According to ML-r2SCAN+rVV10 with HSE06 band edges, Ag vacancy in Mn2Cd2InAgSnS8 (I-42m) (in the growth that favours it most) (remark: further charges may be stable) has a midgap formation energy of 0.65 eV. According to ML-r2SCAN with HSE06 band edges, La replacing Ba in Ba₃O₉Te₂ (P6₃/mmc) (under the most favorable growth conditions for the defect) (remark: further charges may be stable) has a midgap formation energy of 0.43 eV. According to an ML model of the study of a defect (r2SCAN+rVV10, against HSE06's band edges, with one trapped carrier's self-interaction removed), In on Ge's site in GeS2 (P21/c) (remark: further charges may be stable) has a formation energy of the defect with the Fermi level at mid-gap, under growth conditions that favour it of 0.81 eV. At the ML-r2SCAN with HSE06 band edges level, vanadium replacing Ga in BCaGaO₄ (Ccc2) (under the most favorable growth conditions for the defect) (remark: further charges may be stable) shows a midgap formation energy of 0.29 eV. At the ML-r2SCAN with HSE06 band edges level, a N antisite on the H site in BHN₂Sr₂ (Pnma) (under the most favorable growth conditions for the defect) (remark: further charges may be stable) shows a midgap formation energy of 0.82 eV. According to ML-r2SCAN with HSE06 band edges, Cl replacing O in Ba₄O₁₀Sn₃ (I4/mmm) (under the most favorable growth conditions for the defect) (remark: further charges may be stable) has a midgap formation energy of 0.80 eV. According to ML-r2SCAN+rVV10 with HSE06 band edges, O replacing Se in germanium monoselenide (Pnma) (under the most favorable growth conditions for the defect) (remark: further charges may be stable) has a midgap formation energy of 1.00 eV. According to ML-r2SCAN with HSE06 band edges, a H-site vacancy in C₈H₉NO₃ (P2₁) (under the most favorable growth conditions for the defect) (remark: further charges may be stable) has a midgap formation energy of 1.61 eV. According to ML-r2SCAN+rVV10 with HSE06 band edges, an Ag antisite on the Ga site in AgGaSeTe (Cc) (under the most favorable growth conditions for the defect) (remark: further charges may be stable) has a midgap formation energy of 1.02 eV. According to ML-r2SCAN+rVV10 with HSE06 band edges, As replacing Sb in Ba₅Sb₄ (Cmce) (under the most favorable growth conditions for the defect) (remark: further charges may be stable) has a midgap formation energy of 0.01 eV. At the ML-r2SCAN with HSE06 band edges level, a Ca antisite on the W site in calcium tungsten oxide (I4₁/a) (under the most favorable growth conditions for the defect) (remark: further charges may be stable) shows a midgap formation energy of 3.66 eV. At the ML model of the study of a defect (r2SCAN, against HSE06's band edges) level, Si replacing Al in AlCuTe₄Zn₂ (I-42m) (remark: further charges may be stable) shows a formation energy of the defect with the Fermi level at mid-gap, under growth conditions that favour it of 0.97 eV.